ML-r2SCAN meta-GGA predicts that TiV2Pt (space group Ama2) has a resistivity times mean free path of 19.0 ×10⁻¹⁶ Ω m².

ML-r²SCAN+rVV10 predicts that Cs2CaNpTe4 (space group No. 10) has a distance to the next conduction band of its spin of 0.01 eV.

ML-r²SCAN shifted to the HSE06 gap gives Ba3Mg3Al2Bi2N8 (space group No. 15) a birefringence at long wavelengths of 0.140.

ML-r²SCAN + SOC gives Sr(OLi)I (space group No. 62) a valence spin splitting of 0.00 meV.